{"formula": "Ba in Ru at 900 K", "xc": "ML-DFT (r2SCAN)", "ΔG_seg (bulk → GB) [eV]": -1.88}
{"formula": "La in Co at 550 K", "xc": "ML-DFT (r2SCAN)", "ΔG_seg (bulk → GB) [eV]": -1.98}
{"formula": "Pd host with Br solute at T = 750 K", "xc": "ML-DFT (r2SCAN)", "ΔG_seg (bulk → GB) [eV]": -0.73}
{"formula": "Cu host with Sb solute at T = 400 K", "xc": "ML-DFT (r2SCAN)", "ΔG_seg (bulk → GB) [eV]": -0.75}
{"formula": "Cu host with Rh solute at T = 650 K", "xc": "ML-DFT (r2SCAN)", "ΔG_seg (bulk → GB) [eV]": -0.13}
{"formula": "Cu host with Li solute at T = 900 K", "xc": "ML-DFT (r2SCAN)", "ΔG_seg (bulk → GB) [eV]": -0.23}
{"formula": "Cu host with Sb solute at T = 750 K", "xc": "ML-DFT (r2SCAN)", "ΔG_seg (bulk → GB) [eV]": -0.71}
{"formula": "Ir in Mo at 500 K", "xc": "ML-DFT (r2SCAN)", "ΔG_seg (bulk → GB) [eV]": -1.30}
{"formula": "Ru host with Pd solute at T = 750 K", "xc": "ML-DFT (r2SCAN)", "ΔG_seg (bulk → GB) [eV]": -0.38}
{"formula": "Mo in Ti at 650 K", "xc": "ML-DFT (r2SCAN)", "ΔG_seg (bulk → GB) [eV]": -0.41}
{"formula": "W host with Sb solute at T = 550 K", "xc": "ML-DFT (r2SCAN)", "ΔG_seg (bulk → GB) [eV]": -1.84}
{"formula": "Cu host with I solute at T = 750 K", "xc": "ML-DFT (r2SCAN)", "ΔG_seg (bulk → GB) [eV]": -1.27}
{"formula": "Al host with Zn solute at T = 800 K", "xc": "ML-DFT (r2SCAN)", "ΔG_seg (bulk → GB) [eV]": -0.16}
{"formula": "Tc in Ag at 750 K", "xc": "ML-DFT (r2SCAN)", "ΔG_seg (bulk → GB) [eV]": -0.03}
{"formula": "W in Al at 750 K", "xc": "ML-DFT (r2SCAN)", "ΔG_seg (bulk → GB) [eV]": -0.35}
{"formula": "La in W at 500 K", "xc": "ML-DFT (r2SCAN)", "ΔG_seg (bulk → GB) [eV]": -2.69}
{"formula": "Co host with Be solute at T = 700 K", "xc": "ML-DFT (r2SCAN)", "ΔG_seg (bulk → GB) [eV]": -0.32}
{"formula": "Cr in Co at 600 K", "xc": "ML-DFT (r2SCAN)", "ΔG_seg (bulk → GB) [eV]": -0.20}
{"formula": "Rh host with Ta solute at T = 650 K", "xc": "ML-DFT (r2SCAN)", "ΔG_seg (bulk → GB) [eV]": -0.18}
{"formula": "P in Cu at 900 K", "xc": "ML-DFT (r2SCAN)", "ΔG_seg (bulk → GB) [eV]": -0.83}
{"formula": "Mo host with Bi solute at T = 550 K", "xc": "ML-DFT (r2SCAN)", "ΔG_seg (bulk → GB) [eV]": -1.65}
{"formula": "Tl in Mo at 600 K", "xc": "ML-DFT (r2SCAN)", "ΔG_seg (bulk → GB) [eV]": -1.36}
{"formula": "W host with Y solute at T = 650 K", "xc": "ML-DFT (r2SCAN)", "ΔG_seg (bulk → GB) [eV]": -1.87}
{"formula": "Ag host with Br solute at T = 500 K", "xc": "ML-DFT (r2SCAN)", "ΔG_seg (bulk → GB) [eV]": -0.55}
{"formula": "Ni host with Hf solute at T = 600 K", "xc": "ML-DFT (r2SCAN)", "ΔG_seg (bulk → GB) [eV]": -0.90}
{"formula": "Mo host with Zn solute at T = 550 K", "xc": "ML-DFT (r2SCAN)", "ΔG_seg (bulk → GB) [eV]": -0.56}
{"formula": "Ru host with P solute at T = 500 K", "xc": "ML-DFT (r2SCAN)", "ΔG_seg (bulk → GB) [eV]": -1.42}
{"formula": "Pd host with Sr solute at T = 500 K", "xc": "ML-DFT (r2SCAN)", "ΔG_seg (bulk → GB) [eV]": -1.11}
{"formula": "Cu host with F solute at T = 450 K", "xc": "ML-DFT (r2SCAN)", "ΔG_seg (bulk → GB) [eV]": -0.99}
{"formula": "Cu host with Fe solute at T = 600 K", "xc": "ML-DFT (r2SCAN)", "ΔG_seg (bulk → GB) [eV]": -0.15}
{"formula": "Ta host with Sb solute at T = 700 K", "xc": "ML-DFT (r2SCAN)", "ΔG_seg (bulk → GB) [eV]": -0.70}
{"formula": "Rh host with Mn solute at T = 800 K", "xc": "ML-DFT (r2SCAN)", "ΔG_seg (bulk → GB) [eV]": -0.13}